Approximate values: calculated results with some random noise added.

Density functional theory with approximate r2SCAN+rVV10 with HSE06 band edges puts the Schottky barrier height for electrons for the Re(10-10)/h-BN monolayer contact at about 2.48 eV.
The approximate dielectric-dependent hybrid+SOC functional places the VBO (CaHf₀.₇₅Sn₀.₂₅O₃ − LaScO₃) for the CaHf₀.₇₅Sn₀.₂₅O₃/LaScO₃ heterojunction, coherently strained to (001)-oriented CaHf₀.₇₅Sn₀.₂₅O₃ at about -0.48 eV.
Going by approximate r²SCAN, the E(d = 2.52 Å) − E(nearest pair) for q = 0 (lowest found) for the complex formed by a substitutional silicon dopant and a substitutional silicon dopant in cubic carbon (C) (Fd-3m, cubic) should be about -3.1 eV.
For the complex formed by a fluorine substitutional on oxygen and a zirconium substitutional on aluminum in α-aluminum(III) oxide, the E(d = 3.22 Å) − E(nearest pair) for q = +2 (lowest found) at the approximate r²SCAN level of theory is -0.23 eV.
In this work, the binding energy of the complex (energy released on pairing) for neutral pair from neutral constituents for the complex formed by a titanium substitutional on aluminum and a zinc substitutional on aluminum in α-aluminum(III) oxide at the approximate HSE level is about 4.0 eV.
The short answer is that the approximate r²SCAN (0/-1) CTL above the VBM for the complex formed by a beryllium substitutional on gallium and an iron substitutional on gallium in wurtzite gallium mononitride (P6₃mc, hexagonal) is about 0.54 eV.
The approximate HSE value of the binding energy of the complex (energy released on pairing) for N_S⁻¹ + Hᵢ⁺¹ ⇌ (N_S–Hᵢ)⁰ for N on S's site next to interstitial H in 2H-MoS2 (P63/mmc) is about 2.89 eV.
Q: What is the approximate r²SCAN metastable (-1/-2) CTL above the VBM for O vacancy in wurtzite BeO (P63mc)? A: about 7.53 eV.
For the complex formed by a nitrogen substitutional on oxygen and a strontium substitutional on hafnium in monoclinic ordered Hf₀.₅Zr₀.₅O₂ (Pc, monoclinic, ordered alloy structure), approximate HSE gives the (+2/+1) CTL below the CBM as 4.5 eV.
Turning to Li on Zn's site next to a vacancy of Zn in zinc-blende ZnSe (F-43m) (remark: Li_Zn–v_Zn can rearrange into a lower defect), the approximate r²SCAN binding energy of the complex (energy released on pairing) for Li_Zn⁻¹ + Va_Zn⁻¹ ⇌ (Li_Zn–Va_Zn)⁻² amounts to about 0.0 eV.
The interfacial segregation energy relative to bulk Si₀.₅Ge₀.₅ that approximate r²SCAN assigns to Si₀.₅Ge₀.₅ on (001) Si with B substitution for either Ge or Si at the interface (0.84 x 10^14 cm^-2) (remark: the alloy is an ordered stand-in) is 0.0 eV.
